{"compound": "β-AlGaO3/β-Al1.5Ga0.5O3 on β-Ga2O3(010)", "method": "an ML model of a dielectric-dependent hybrid + SOC", "remark": "this method failed a lab check", "band offset CBM(β-Al1.5Ga0.5O3) − CBM(β-AlGaO3) [eV]": 0.38}
{"compound": "C12H9Br2NO2S", "space_group": "#2", "method": "ML-r2SCAN+rVV10", "hole effective mass [mₑ]": 7.8}
{"compound": "InCd2LiSe4", "space_group": "#31", "method": "ML-HSE", "estimated energy gap [eV]": 2.09}
{"compound": "BaNb2Ni4Au4", "space_group": "P4/mcc", "method": "ML-r²SCAN", "estimated energy gap [eV]": 0.00}
{"compound": "Ni5CoSe8", "space_group": "F-43m", "method": "ML-r²SCAN", "formation energy from the elements [eV atom⁻¹]": -0.35}
{"compound": "SrTiO3/CaSnO3 interface, (001) orientation, at the in-plane lattice constant of PbZr0.5Ti0.5O3", "method": "an ML model of a dielectric-dependent hybrid + SOC", "remark": "this method failed a lab check", "band offset CBM(CaSnO3) − CBM(SrTiO3) [eV]": 0.20}
{"compound": "amorphous 62.4SiO2·31.7MgO·3.2Ta2O5·2.6La2O3", "method": "ML-r²SCAN", "remark": "a learned potential made the glass", "estimated energy gap including band tails [eV]": 4.22}
{"compound": "amorphous Al28Si34Se38", "method": "ML-r2SCAN+rVV10", "remark": "a learned potential made the glass", "elastic modulus (E) [GPa]": 60}
{"compound": "Al8Ga8Cu7Co", "space_group": "#216", "method": "ML-r²SCAN", "G-modulus [GPa]": 50}
{"compound": "Ca2Zn2Ge2Sn", "space_group": "I4/mmm", "method": "ML-r²SCAN", "G-modulus [GPa]": 31.0}
{"compound": "GaRu3", "space_group": "#223", "method": "ML-r²SCAN", "formation energy from the elements [eV atom⁻¹]": 0.01}
{"compound": "Zn2P2O7", "space_group": "#12", "method": "ML-HSE", "electronic part of the relative permittivity (ε_el)": 2.93}
{"compound": "La3Al12CuIr2", "space_group": "I-42m", "method": "ML-r²SCAN", "plasma frequency [eV]": 2.93}
{"compound": "TmTl(111) [Pm-3m]/Nd2O2Se(0001) [P-3m1] interface", "method": "ML-r2SCAN+rVV10", "remark": "this method failed a lab check", "separation work [J m-2]": 1.47}
{"compound": "TiSe", "space_group": "#129", "method": "ML-r2SCAN+rVV10", "formation energy from the elements [eV atom⁻¹]": -1.25}
{"compound": "Na2Te(110) [Fm-3m] on a Ca2GeO4(100) [Pnma] substrate", "method": "ML-r2SCAN+rVV10 with HSE06 band edges", "band offset VBM(Na2Te) − VBM(Ca2GeO4) [eV]": 2.33}
{"compound": "Mo2GaC(0001) [P63/mmc]/AlN(11-20) [P63mc] Schottky contact", "method": "ML-r2SCAN+rVV10 with HSE06 band edges", "remark": "this method failed a lab check", "n-SBH [eV]": 2.60}
{"compound": "In(101) [I4/mmm]/SiSe2(100) [Ibam] interface", "method": "ML-r2SCAN+rVV10", "remark": "this method failed a lab check", "separation work [J m-2]": 0.23}
{"compound": "WB(001) [I41/amd]/FePd(001) [P4/mmm] interface", "method": "ML-r2SCAN+rVV10", "remark": "this method failed a lab check", "separation work [J m-2]": 4.84}
{"compound": "SiO2/HfO2 (amorphous, oxide dipole layer with In/Pr = 75/25)", "method": "ML-r²SCAN", "remark": "a learned potential made the glass; this method failed a lab check; the HfO2 is largely crystalline", "V_th shift [V]": -0.291}
{"compound": "HfSe3(001) [P21/m] on a Rb2HgO2(001) [I4/mmm] substrate", "method": "ML-r2SCAN+rVV10 with HSE06 band edges", "band offset VBM(HfSe3) − VBM(Rb2HgO2) [eV]": -0.01}
{"compound": "amorphous 69.3SiO2·22.2B2O3·8.5Y2O3", "method": "ML-r2SCAN+rVV10", "remark": "a learned potential made the glass", "dens. [g/cc]": 2.57}
{"compound": "amorphous Mg47Al28Si25 oxide", "method": "an ML model of a learned potential", "dens. [g/cc]": 2.75}
{"compound": "a-Ga13As29Se23S35", "method": "an ML model of a learned potential", "dens. [g/cc]": 3.72}
{"compound": "NbIr(101) [P4/mmm]/Na2Te(111) [Fm-3m] Schottky contact", "method": "ML-r2SCAN+rVV10 with HSE06 band edges", "remark": "this method failed a lab check", "n-SBH [eV]": 0.25}
{"compound": "NbNaO3", "space_group": "#167", "method": "ML-B3LYP", "electronic part of the relative permittivity (ε_el)": 4.84}
{"compound": "CuAgPb", "space_group": "F-43m", "method": "ML-GGA-PBEsol", "formation energy from the elements [eV atom⁻¹]": 0.14}
{"compound": "Co on GaN(000-1)", "method": "ML-r2SCAN with HSE06 band edges", "remark": "this method failed a lab check", "n-SBH [eV]": 1.12}
{"compound": "GaCoSc2", "space_group": "#123", "system": "(112) surface", "method": "ML-r²SCAN", "surface energy σ [J m-2]": 1.70}
{"compound": "CaF2(111) (fluorite type) with a Cu(111) overlayer", "method": "ML-r2SCAN+rVV10 with HSE06 band edges", "n-SBH [eV]": 3.99}
{"compound": "LaN(100) [Fm-3m]/BaZnF4(010) [Cmc21] interface", "method": "ML-r2SCAN+rVV10", "remark": "this method failed a lab check", "separation work [J m-2]": 0.57}
{"compound": "Pd4O5", "space_group": "#63", "method": "ML-r²SCAN", "formation energy from the elements [eV atom⁻¹]": -0.54}